Neural-network predictions for materials that may not exist

Q: What does ML-r²SCAN+rVV10 with HSE06 band edges give for a trigonal Pr2O3(01-11)/rhombohedral Al2O3(11-23) heterostructure, lattice match 2 (remark: 4f levels left out)?
A: The valence offset (film less substrate) is 0.9 eV.

Q: What does ML-r²SCAN+rVV10 with HSE06 band edges give for a cubic BaO(100)/tetragonal Ca4As2O(001) heterostructure?
A: The valence offset (film less substrate) is -2.3 eV.

Q: What does ML-r²SCAN+rVV10 with HSE06 band edges give for an orthorhombic Cs2P3(100)/tetragonal AgInS2(103) heterostructure, lattice match 2?
A: The valence offset (film less substrate) is 1.1 eV.

Q: What does ML-r²SCAN+rVV10 with HSE06 band edges give for a trigonal Pd3P2S8(0001)/rhombohedral CaPdF6(01-12) heterostructure?
A: The valence offset (film less substrate) is 2.6 eV.

Task: estimate the ML-r²SCAN+rVV10 with HSE06 band edges result for a cubic NaCl(100)/monoclinic Ga2O3(100) heterostructure.
Answer: valence offset (film less substrate) 0.0 eV

Q: What does ML-r²SCAN+rVV10 with HSE06 band edges give for Fm-3m RbCl(100) on F-43m AlSb(110)?
A: The valence offset (film less substrate) is -3.7 eV.

Q: What does ML-r²SCAN+rVV10 with HSE06 band edges give for a rock-salt CdO(100)/orthorhombic Zn2SnO4(101) [spinel (111)] heterostructure?
A: The valence offset (film less substrate) is 0.4 eV.

Task: estimate the ML-r²SCAN+rVV10 with HSE06 band edges result for Fm-3m SnTe(111) on R-3c Al2O3(0001).
Answer: valence offset (film less substrate) 3.9 eV